A fitted model's guesses for possibly hypothetical materials (not simulated directly):

With ML-r2SCAN, we obtain for the amorphous SiO<sub>2</sub>/HfO<sub>2</sub> interface modified by an oxide layer of 75 at.% Sn and 25 at.% Al on a cation basis (remark: a learned potential made the glass; this method failed a lab check; the HfO2 is largely crystalline) a threshold-voltage change (ΔV<sub>TH</sub>) of 0.023 V.

Calculations on the amorphous SiO<sub>2</sub>/HfO<sub>2</sub> interface modified by an oxide layer of 75 at.% Ba and 25 at.% Sr on a cation basis with ML-r2SCAN (remark: a learned potential made the glass; this method failed a lab check; the HfO2 is largely crystalline) yield a threshold-voltage change (ΔV<sub>TH</sub>) of -1.325 V.